Estimated by a model fitted to DFT

At the estimated r2SCAN+rVV10 level, Sb(0001) in contact with BaO-terminated BaZrO₃(001) (cubic perovskite type) (remark: this method failed a lab check: a work of adhesion's change between two substrates) shows a work of separation of 0.33 J/m².
According to estimated r2SCAN+rVV10, the MnSb(10-10)/Zr₅Si₃(10-11) interface has a work of separation of 2.31 J/m².
According to estimated r2SCAN+rVV10, the AcH₂(111)/Sr₂PdO₃(001) interface (remark: this method failed a lab check: work of separation) has a work of separation of 1.01 J/m².
According to estimated r2SCAN+rVV10, Cmcm CaAg(001) on P63/mmc Ti3Al(0001) has a work of separation of 2.15 J/m².